Estimates for ideal, clean interfaces

* hexagonal LaZn5(11-21)/cubic BeS(110) interface: estimated r²SCAN+rVV10 (remark: this method failed a lab check: work of separation) separation work 0.7 J/m^2
* R-3m LaCuO2(01-12) on Cmcm BaPdS2(110): estimated r²SCAN+rVV10 separation work 0.9 J/m^2
* Cu3Au(111)/Na2O(111) stack: estimated r²SCAN+rVV10 (remark: this method failed a lab check: a work of adhesion's change between two substrates) ideal work of separation (W_sep) 0.6 J/m^2
* Cmcm Pd3S(111) on P6/mmm La10Si8O3(10-10): estimated r²SCAN+rVV10 separation work 3.3 J/m^2
* Ti(0001)/GaN(11−20) stack: estimated r²SCAN+rVV10 (remark: this method failed its lab check) ideal work of separation (W_sep) 3.6 J/m^2
* anti-ThCr2Si2-type Gd2BiO2(103)/rhombohedral KLaO2(10-14) interface: estimated r²SCAN+rVV10 (remark: this method failed a lab check: work of separation) separation work 0.9 J/m^2
* I4/mcm CoSn2(110) on P312 SrGeTeO6(11-20): estimated r²SCAN+rVV10 (remark: this method failed a lab check: work of separation) separation work 1.7 J/m^2
* cubic TiN(100)/monoclinic BiSe2(100) interface: estimated r²SCAN+rVV10 (remark: this method failed a lab check: work of separation) separation work 1 J/m^2
* MoSi2-type TaNi2(112)/CrB-type TaB(010) interface: estimated r²SCAN+rVV10 separation work 6.2 J/m^2
* cubic TiN(100)/rock-salt ThSe(100) interface: estimated r²SCAN+rVV10 separation work 1.2 J/m^2
* Mo(110) on BeO(11−20) (wurtzite structure): estimated r²SCAN+rVV10 (remark: this method failed a lab check: a work of adhesion's change between two substrates) ideal work of separation (W_sep) 1.3 J/m^2
* tetragonal Nb4N5(100)/tetragonal CrO2(100) interface: estimated r²SCAN+rVV10 separation work 2.4 J/m^2
* cubic MgAg(110)/α-Mg3Sb2(10-11) interface: estimated r²SCAN+rVV10 (remark: this method failed a lab check: work of separation) separation work 0.9 J/m^2
* cubic MgAg(110)/cubic SrMg(110) interface: estimated r²SCAN+rVV10 separation work 1.5 J/m^2
* cubic Nb3Sn(111)/orthorhombic Cu2GeTe3(101) interface: estimated r²SCAN+rVV10 separation work 3.1 J/m^2
* cubic CeO2(110)/orthorhombic SnS(100) interface: estimated r²SCAN+rVV10 separation work 0.7 J/m^2
* rhombohedral NaScO2(0001)/tetragonal Bi2O2Se(103) interface: estimated r²SCAN+rVV10 separation work 0.5 J/m^2
* fcc Cu(111)/cubic GaN(110) interface: estimated r²SCAN+rVV10 (remark: this method failed a lab check: work of separation) separation work 1.9 J/m^2
* TaN(10-11) (P-6m2)/NaTl-type LiGa(111) interface: estimated r²SCAN+rVV10 separation work 2.6 J/m^2
* hexagonal CrSb(10-10)/cubic FeCo(110) interface: estimated r²SCAN+rVV10 separation work 3.3 J/m^2
* fcc Al(111)/cubic TiNiSn(100) interface: estimated r²SCAN+rVV10 (remark: this method failed a lab check: work of separation) separation work 2.6 J/m^2
* orthorhombic Ta5B6(010)/olivine-type BeAl2O4(010) interface: estimated r²SCAN+rVV10 (remark: this method failed a lab check: work of separation) separation work 1.5 J/m^2
* TiSi2(001) (Cmcm)/cubic FeCo(110) interface: estimated r²SCAN+rVV10 separation work 4 J/m^2
* wurtzite-derived Mg2PN3(100)/orthorhombic BeSiN2(100) interface: estimated r²SCAN+rVV10 separation work 2.3 J/m^2